Machine-learning estimates, not calculations

Task: estimate the ML-estimated HSE06 result for the Na_Si-P_Si complex in β-Si3N4 (remark: shallow levels aren't counted).
Answer: E(-2/-4) − E_VBM 5.34 eV

Q: What does estimated HSE06 give for a Cr_i interstitial next to a potassium atom at an interstitial site in m-ZrO2?
A: The association energy for Cr_i(-1) + K_i(+1) → Cr_i–K_i(0) is 0.45 eV.

Task: estimate the ML-predicted HSE06 result for Ag in place of one Sr atom paired with Nb on the Ti site in tetragonal SrTiO3.
Answer: binding energy (positive if they attract) (Ag_Sr(-1) + Nb_Ti(+1) → Ag_Sr–Nb_Ti(0)) 0.02 eV

Task: estimate the surrogate HSE06 result for interstitial Cu next to interstitial F in rock-salt MgO.
Answer: neutral complex dissociation energy 5.65 eV

Q: What does estimated r2SCAN give for interstitial phosphorus diffusion in BeO in P63mc (wurtzite, charge +5)?
A: The diffusion barrier is 3.66 eV.

Q: What does ML-estimated HSE06 give for S occupying one Si site and the Co_i defect on neighbouring sites in diamond cubic Si?
A: The complex binding energy with E_F at mid-gap is 0.56 eV.

Task: estimate the ML-HSE06 result for Ba on Si's site next to Mg on Si's site in α-quartz SiO2 (remark: shallow levels aren't counted).
Answer: CBM-referenced depth of ε(0/-1) 4.72 eV

Q: What does ML-HSE06 hybrid DFT give for a complex of antisite Ga on the As sublattice and vanadium at an interstitial site in zinc-blende GaAs in No. 216?
A: The pairing energy for EF at midgap (> 0 is attractive) is 1.55 eV.

Task: estimate the ML-predicted HSE06 result for S on O's site next to interstitial K in rutile GeO2.
Answer: binding energy (positive if they attract) (between neutral defects) 0.13 eV

Task: estimate the ML-estimated HSE06 result for a complex of the In-on-Zr substitution and substitutional Cd on the Hf site at nearest-neighbour separation in HfZrO4 in Pc (an ordered alloy).
Answer: complex binding energy for total charge -3 -0.21 eV

Task: estimate the surrogate HSE06 result for the In_Ga-O_Ga complex in beta-Ga2O3 in C2/m.
Answer: complex binding energy for total charge +2 0.19 eV

Q: What does ML-HSE06 give for Fe at a Ga site paired with Mn replacing a Ga atom in wurtzite GaN?
A: The energy released by the reaction Fe_Ga(0) + Mn_Ga(+2) → Fe_Ga–Mn_Ga(+2) is 0.06 eV.

Q: What does surrogate r2SCAN give for Br_i in the -1 charge state in Y3Al5O12 in Ia-3d (garnet)?
A: The activation energy for migration is 1.09 eV.

Q: What does ML-estimated HSE06 give for Be on the B site paired with an extra, interstitial Mn atom in h-BN in P63/mmc?
A: The neutral-state association energy is 5.21 eV.

Task: estimate the ML-predicted HSE06 result for the first-neighbour pair formed by Sc on the Ti sublattice and a single Se atom replacing O in anatase (TiO2) (remark: shallow levels aren't counted).
Answer: +5/+3 thermodynamic level (from VBM) 1.45 eV

Q: What does surrogate HSE06 give for a complex of one As atom in place of a host Hf atom and Ti at a site normally held by Hf at nearest-neighbour separation in monoclinic HfO2 in P21/c?
A: The binding energy (positive if they attract) (As_Hf(-3) + Ti_Hf(-1) → As_Hf–Ti_Hf(-4)) is -0.29 eV.

Q: What does estimated HSE06 give for the C_N-Lu_Si pair in sinoite (Si2N2O)?
A: The binding energy (positive if they attract) (C_N(-1) + Lu_Si(-1) → C_N–Lu_Si(-2)) is -1.29 eV.

Task: estimate the ML-predicted HSE06 result for interstitial Sc with charge +3 in YF3 (orthorhombic).
Answer: long-range migration barrier 1.87 eV

Task: estimate the ML-predicted r2SCAN result for interstitially diffusing S in charge state 0 in Cu2O in Pn-3m (cuprite).
Answer: hopping barrier for long-range diffusion 0.5 eV

Task: estimate the ML-predicted HSE06 result for an extra, interstitial Co atom beside B on the Al site in wurtzite AlN.
Answer: neutral binding energy 0.98 eV

Q: What does ML-HSE06 give for the N_O-Ti_Zr pair in zircon (ZrSiO4)?
A: The binding energy (attraction positive) for N_O(+5) + Ti_Zr(0) → N_O–Ti_Zr(+5) is 0.7 eV.

Task: estimate the surrogate HSE06 result for O-site As with an adjacent O vacancy with charge +3 in Y2O3 (bixbyite).
Answer: activation energy for migration 2.11 eV

Task: estimate the estimated HSE06 result for Ti on the Si site next to an extra, interstitial Cr atom in 4H-SiC.
Answer: binding energy associated with Ti_Si(0) + Cr_i(+2) → Ti_Si–Cr_i(+2) 0.65 eV

Q: What does surrogate r2SCAN give for S migration by the interstitial mechanism in La2O3 in P-3m1 (hexagonal, charge 0)?
A: The rate-limiting migration barrier is 0.86 eV.

Task: estimate the surrogate HSE06 result for a nearest-neighbor pair of Hf at an In site and Be in place of one In atom in bixbyite In2O3.
Answer: binding energy associated with Be_In(0) + Hf_In(+1) → Be_In–Hf_In(+1) 0.2 eV

Task: estimate the ML-predicted HSE06 result for the Au_Ge-Au_Ge complex in SiGe, ordered as zinc blende (the real alloy is random).
Answer: charge-conserving binding energy for Au_Ge(0) + Au_Ge(0) → Au_Ge–Au_Ge(0) 0.74 eV

Q: What does estimated HSE06 give for substitutional Te on the O site immediately neighbouring H at an interstitial site in wurtzite ZnO?
A: The energy gain upon Te_O(+1) + H_i(+1) → Te_O–H_i(+2) is -0.23 eV.

Task: estimate the ML-HSE06 result for the Al_Sn-Sr_Sn complex in rutile SnO2 in P42/mnm (remark: shallow levels aren't counted).
Answer: ε(0/-1) above the valence band maximum 1.03 eV

Task: estimate the surrogate HSE06 result for Br on interstitial sites in charge state -1 in CaF2 (fluorite-type).
Answer: migration barrier 0.78 eV

Q: What does estimated HSE06 give for In migration by the interstitial mechanism in WS2 in P63/mmc (bulk 2H, charge +1)?
A: The long-range migration barrier is 1.36 eV.

Q: What does ML-estimated HSE06 give for Mn(i)^+3 in bixbyite Sc2O3?
A: The hopping barrier for long-range diffusion is 1.29 eV.

Q: What does ML-estimated r2SCAN give for interstitial cobalt diffusion in AlAs in F-43m (zinc-blende, charge +2)?
A: The kinetic barrier to long-range diffusion is 0.66 eV.